| Compound | Space group | Method | Estimated band gap [eV] |
|---|---|---|---|
| Hf4MnAl2Cu3P2Ru | Pm | ML-r2SCAN | 0.0 |
| La8CoTiPt2 | R-3m | ML-r2SCAN | 0.0 |
| Ba4MnNb3O12 | Imm2 | ML-r2SCAN | 0.0 |
| Ag2Sb4O11 | R-3c | ML-r2SCAN | 0.7 |